Estimates from a network trained on simulations for real and hypothetical materials (not calculations):

| crystal | symmetry | system | theory | result |
|---|---|---|---|---|
| PdAu$_{4}$ | I4/m | (001)-oriented surface | ML-RPBE | RPBE-calculated hydrogen adsorption energy ΔE_H* 0.1 eV |
| Hf$_{4}$BN$_{3}$ | Pm$\bar{3}$m | (100)-oriented surface | ML-r2SCAN meta-GGA | r2SCAN E$_{ad}$(CO) -1.5 eV |
| AlSbSe3 | P2 | (021) surface | ML-RPBE | RPBE-calculated hydrogen adsorption energy ΔE_H* 0.6 eV |
| TbZnSn2 | P4/nmm | (210) surface | ML-RPBE | RPBE-calculated oxygen adsorption energy ΔE_O* -1.0 eV |
| Rh$_{2}$Be$_{2}$Zn | P4/mbm | (210)-oriented surface | ML-r2SCAN meta-GGA | r2SCAN E$_{ad}$(OOH) 2.5 eV |
| Ni$_{6}$PdPt$_{5}$ | Immm | (100)-oriented surface | ML-RPBE | RPBE-calculated hydrogen adsorption energy ΔE_H* -0.4 eV |
| LaOs$_{2}$Si$_{2}$ | I4/mmm | (100)-oriented surface | ML-r2SCAN meta-GGA | r2SCAN E$_{ad}$(OOH) 2.0 eV |
| NiPt$_{2}$GaSb$_{2}$ | P6$_{3}$/mmc | (10$\bar{1}$0)-oriented surface | ML-r2SCAN meta-GGA | meta-GGA (r2SCAN) adsorption energy for *S -0.5 eV |
| Mg$_{2}$W$_{2}$C$_{3}$ | C2/m | (101)-oriented surface | an ML model of the study of adsorption in HSE06 (starting from r²SCAN's structures) | ΔE_H* (HSE06) -0.8 eV |
| Cu$_{2}$Mg | P6$_{3}$/mmc | (10$\bar{1}$1)-oriented surface | an ML model of the study of adsorption in HSE06+D4 (starting from r²SCAN+rVV10's structures) | E$_{ads}$ of CO (HSE06+D4) -1.1 eV |
| germanium(IV) oxide | Pm | (001)-oriented surface | an ML model of the study of adsorption in HSE06+D4 (starting from r²SCAN+rVV10's structures) | energy of adsorption of oxygen from D4-corrected HSE06 3.6 eV |
| Sr2PdRh | R3m | (0001) surface | an ML model of the study of adsorption in HSE06+D4 (starting from r²SCAN's structures) | energy of adsorption of hydrogen from D4-corrected HSE06 -0.7 eV |